Approximate values: calculated results with some random noise added.

In the case of N on O's site next to Nb on Sn's site in rutile SnO2 (P42/mnm), the metastable trap depth E<sub>c</sub> − E<sub>t</sub> (5+/4+) from approximate HSE is about 2.91 eV.
The value we adopt for the approximate r2SCAN+rVV10 with HSE06 band edges valence band offset of the bottom layer with respect to the top layer of the 2D heterostructure Mo<sub>0.25</sub>W<sub>0.75</sub>Se<sub>2</sub>/PtSe<sub>2</sub> (remark: this method failed a lab check: barrier for holes) is about -0.56 eV.
When N on O's site next to interstitial H in rutile GeO2 (P42/mnm) is treated with approximate PBE0, the trap level E<sub>t</sub> − E<sub>v</sub> (+/0) is about 0.79 eV.
This section concerns crystalline HfTiN<sub>2</sub>/a-Al<sub>2</sub>O<sub>3</sub>, with 4.5 O/nm² at the interface (remark: a learned potential made the glass), whose ideal work of separation with unrelaxed surfaces in approximate r²SCAN is 3.79 J m-2.
Note that the approximate HSE trap level E<sub>t</sub> − E<sub>v</sub> (+/−) for Sn on Ge's site next to interstitial F in zinc-blende SiGe (F-43m, an ordered alloy) is 0.5 eV.
Approximate r2SCAN+rVV10 with HSE06 band edges | trigonal La<sub>2</sub>O<sub>2</sub>S(01-11) on top of orthorhombic SrHfO<sub>3</sub>(001) | conduction band offset of the film with respect to the substrate | -0.5 eV
Our approximate HSE estimate of the donor ionization energy (+/0) for a substitutional Mg impurity at the B site complexed with a substitutional O impurity at the N site (Mg<sub>B</sub>–O<sub>N</sub>) in h-BN is about 4.76 eV.
System: the interface of In0.25Ga0.75As on GaAs(001); functional: approximate r²SCAN; valence band offset of In<sub>0.25</sub>Ga<sub>0.75</sub>As with respect to GaAs: about 0.09 eV.
At the approximate r²SCAN level, the segregation energy at the most favourable site for Ag-doped Al at 450 K is -0.19 eV.
The approximate r2SCAN+rVV10 with HSE06 band edges data give the conduction band offset of the film with respect to the substrate for R-3m TlBiTe2(10-14) on I4/mmm SnF4(001) as about 0.48 eV.
For a system consisting of lanthanum chromite (110)/tantalum pentoxide (100), the approximate r2SCAN+rVV10 with HSE06 band edges conduction band offset of the film with respect to the substrate is 0.33 eV.
Approximate r²SCAN puts the trap level E<sub>t</sub> − E<sub>v</sub> (+/0) for a substitutional C impurity at the S site complexed with a substitutional Re impurity at the W site (C<sub>S</sub>–Re<sub>W</sub>) in 2H-WS<sub>2</sub> (remark: at or just beyond a band edge in HSE06) at about -0.14 eV.
The approximate HSE prediction for the energy to transfer the dopant from the In<sub>0.25</sub>Ga<sub>0.75</sub>As interior to the interface of substitutional C on the As site at the In<sub>0.25</sub>Ga<sub>0.75</sub>As/GaAs(001) interface (1.56×10¹⁴ per cm²) is about 0.01 eV.
Method: approximate r²SCAN; property: lowest energy found relative to the nearest-neighbour configuration for defects 4.78 Å apart in charge state +1; structure: Zn on In's site next to a vacancy of O in bixbyite In2O3 (Ia-3); value: about 0.62 eV.
